Neural-network predictions for materials that may not exist.

Compound  Symmetry  Theory  ρ(300 K) [μΩ cm]
Hg2Fe4V3Ti3O2  Fd-3m  ML-DFT-r2SCAN  111